{"compound": "ScNi₂Ga/β-Ga₂O₃ (010)", "method": "ML-r2SCAN with HSE06 band edges", "remark": "this method failed a lab check", "electron Schottky barrier [eV]": 0.12}
{"compound": "TaPt₃/Ge (001)", "method": "ML-r2SCAN with HSE06 band edges", "remark": "this method failed a lab check", "electron Schottky barrier [eV]": 0.59}
{"compound": "PtGe₂/AlGaN₂ (101̄0)", "method": "ML-r2SCAN with HSE06 band edges", "remark": "this method failed a lab check", "electron Schottky barrier [eV]": 1.92}
{"compound": "Hf₂Si/AlGaSb₂ (001)", "method": "ML-r2SCAN with HSE06 band edges", "remark": "this method failed a lab check", "electron Schottky barrier [eV]": 0.50}
{"compound": "RhPb₂/Ge (111)", "method": "ML-r2SCAN with HSE06 band edges", "remark": "this method failed a lab check", "electron Schottky barrier [eV]": 0.65}
{"compound": "Mo₂N/Ga₂AsP (001)", "method": "ML-r2SCAN with HSE06 band edges", "remark": "this method failed a lab check", "electron Schottky barrier [eV]": 1.09}
{"compound": "IrTe2 on SiGe(001)", "method": "ML-r2SCAN with HSE06 band edges", "remark": "this method failed a lab check", "electron Schottky barrier [eV]": 0.76}
{"compound": "YIr/ZnO (0001̄)", "method": "ML-r2SCAN with HSE06 band edges", "remark": "this method failed a lab check", "electron Schottky barrier [eV]": 0.05}
{"compound": "IrSn₂/AlN (101̄0)", "method": "ML-r2SCAN with HSE06 band edges", "remark": "this method failed a lab check", "electron Schottky barrier [eV]": 3.00}
{"compound": "Ti₃Ir/Ge (001)", "method": "ML-r2SCAN with HSE06 band edges", "remark": "this method failed a lab check", "electron Schottky barrier [eV]": 0.43}
{"compound": "Ni₄B₃/AlGaAs₂ (001)", "method": "ML-r2SCAN with HSE06 band edges", "remark": "this method failed a lab check", "electron Schottky barrier [eV]": 0.91}
{"compound": "Pd3B on In2AsP(001)", "method": "ML-r2SCAN with HSE06 band edges", "remark": "this method failed a lab check", "electron Schottky barrier [eV]": 0.05}